Output of a DFT surrogate for real and hypothetical materials:

ML-r²SCAN+rVV10 run on AlPSe4 (P-42c, tetragonal), T/K = 300 finished: isotopically pure lattice thermal conductivity = 2.13 W/(m K)
ML-DFT (r2SCAN) run on ScLa2Ca (P4/mmm, tetragonal) finished: plasma frequency = 2.53 eV
ML-r²SCAN+rVV10 with HSE06 band edges run on hexagonal TaB2(10-11) deposited on HfO2(011) [Pbca], fit 4 (remark: this method failed a lab check) finished: electron barrier = 2.06 eV
ML-r²SCAN with HSE06 band edges run on Zr3Fe/Cd2SeTe(001) Schottky contact (remark: this method failed a lab check) finished: electron barrier = -0.11 eV
ML-hybrid DFT (HSE06) run on Rh4MgTe8 (F-43m, cubic) finished: predicted band gap = 0.00 eV
ML-r²SCAN+rVV10 run on a-Ge25Si11Te22Se42 (remark: a learned potential made the glass) finished: density = 4.39 g/cm³
ML-r²SCAN with hybrid band edges run on amorphous Be0.8Si0.2O1.2 on monolayer WSe2 (remark: a learned potential made the glass; this method failed a lab check) finished: electron barrier = 2.64 eV
ML-hybrid DFT (HSE06) run on Ti3Hf7O20 (Cmmm), (021) surface, from the bulk band edges finished: ionization potential = 8.04 eV